Estimates for ideal, clean interfaces

Formula  Functional  Remark  Work of separation W_sep [J/m2]
Im-3m Na(111) on Pm-3m ScF3(110)  ML-predicted r²SCAN+rVV10  this method failed a lab check: work of separation  0.57
PdSi (011)/Hf2S (0001)  ML-predicted r²SCAN+rVV10  -  4.13
Nb5N6 (0001)/Mg2Si (111)  ML-predicted r²SCAN+rVV10  this method failed a lab check: work of separation  2.15
YZn (110)/Pd2Ge (10-10)  ML-predicted r²SCAN+rVV10  -  3.2
Cd (10-10)/TaO2 (110)  ML-predicted r²SCAN+rVV10  -  0.96
Al (001)/TiC (001) stack  ML-predicted r²SCAN+rVV10  this method has passed no lab check, and failed one on pairs that react  1.97
Cu2ZnSnS4 (100)/FeP2 (101)  ML-predicted r²SCAN+rVV10  -  1.81
Ti3Ge (101)/trigonal GeO2 (10-10)  ML-predicted r²SCAN+rVV10  this method failed a lab check: work of separation  3.61
PdTe (0001)/HfSi (001)  ML-predicted r²SCAN+rVV10  -  2.7
TiAl (101)/KZnF3 (100)  ML-predicted r²SCAN+rVV10  this method failed a lab check: work of separation  1.62
BaAg5 (11-21)/TiAl3 (101)  ML-predicted r²SCAN+rVV10  -  2.16
ErAs (100)/hexagonal BN (0001)  ML-predicted r²SCAN+rVV10  this method failed a lab check: work of separation  0.39
Pt (001)/WSi2 (001) stack  ML-predicted r²SCAN+rVV10  this method has passed no lab check, and failed one on pairs that react  5.25
Au (110)/B6P (10-11)  ML-predicted r²SCAN+rVV10  this method failed a lab check: work of separation  3.75
Ru4Si3 (001)/Ti2GaN (0001)  ML-predicted r²SCAN+rVV10  -  5.12
P6/mmm TiB2(10-12) on I4/mcm Ta2Si(101)  ML-predicted r²SCAN+rVV10  -  4.24
TbTe (100)/ZnGa2Te4 (100)  ML-predicted r²SCAN+rVV10  this method failed a lab check: work of separation  0.67
Nb (111)/Pt (110)  ML-predicted r²SCAN+rVV10  -  6.64
Cmcm Hf3AlN(001) on Im-3m Mo(111)  ML-predicted r²SCAN+rVV10  -  3.79
NiAl (110)/Nb-terminated NbB2 (0001) stack  ML-predicted r²SCAN+rVV10  this method has passed no lab check, and failed one on pairs that react  4.45
NbGe2 (0001)/PtSe2 (0001)  ML-predicted r²SCAN+rVV10  -  1.03
Imm2 Cu2SnTe3(010) on Cmcm HfGe2(021)  ML-predicted r²SCAN+rVV10  -  0.83
CuGaSe2 (110)/SrAu2O4 (110)  ML-predicted r²SCAN+rVV10  -  1.36
Pt (100)/SrY2O4 (001)  ML-predicted r²SCAN+rVV10  this method failed a lab check: work of separation  1.77